Learned estimates of DFT results for known or invented materials:

| Formula | Space group | Method | Estimated least direct gap with spin-orbit coupling [eV] |
|---|---|---|---|
| BeGaSiP3 | P1 | ML-r2SCAN+rVV10 | 1.64 |
| CsNaSiPtC3 | P3m1, no. 156 | ML-r²SCAN | 0.69 |
| BaCaGe2S6 | P-1 | ML-HSE06 | 3.20 |
| ScThTe3Se11 | P21/c, no. 14 | ML-r²SCAN | 1.00 |
| Lu2Mg2O5 | C2 | ML-HSE06 | 5.30 |
| AlYSe3 | Ama2, no. 40 | ML-HSE06 | 2.67 |
| YAgSSe | P21 | ML-r2SCAN+rVV10 | 1.59 |
| HfGaRbSe2S | Cmcm, no. 63 | ML-HSE06 | 1.05 |